Rb2LiPS4 (space group Fddd) by ML-r²SCAN -> K0 17 GPa
Ca5 O11 Si3 (space group P-1) by ML-HSE -> high-frequency relative permittivity 2.8
Hf1 N4 Ti1 Zn2 (space group P-1) by ML-r²SCAN (remark: without LO-TO splitting) -> highest Γ-point phonon frequency 738 cm⁻¹
Co1 Ga1 Sc2 (space group P63/mmc) by ML-r²SCAN -> K0 86 GPa
a-ZrO2/RhTi interface, with 4.5 O/nm² at the interface by ML-r²SCAN (remark: a learned potential made the glass) -> W_sep (unrelaxed) 4.0 J/m²
non-crystalline Ga–Si–Se–S (36 at.% Ga, 11 at.% Si, 25 at.% Se and 28 at.% S) by ML-r²SCAN with HSE06's shift (remark: a learned potential made the glass; this method failed a lab check) -> estimated optical gap E_opt from Tauc extrapolation 1.9 eV
amorphous Cu50Al26Si24 oxynitride with 39% N by ML-r²SCAN (remark: a learned potential made the glass) -> static dielectric constant ε0 11
Ca25In4Ga6Ge3S2 (space group I4/mcm) by ML-r²SCAN -> shear modulus G 27 GPa
Ba3GaAs (space group C2/m), (201) surface by ML-r²SCAN+rVV10 -> workfunction 2.3 eV
Mo6 V1 (space group R-3m) by ML-r²SCAN -> shear modulus G 120 GPa
GaP0.1875As0.8125/Al0.4375In0.5625As heterojunction, strained to In0.375Al0.625P (001) by ML-HSE06 with spin–orbit coupling (remark: this method failed a lab check) -> valence band step from In0.5625Al0.4375As to GaAs0.8125P0.1875 -0.1 eV
amorphous Si38Mg36Al26 oxide by ML-r²SCAN (remark: a learned potential made the glass) -> formation energy per atom -3.0 eV/atom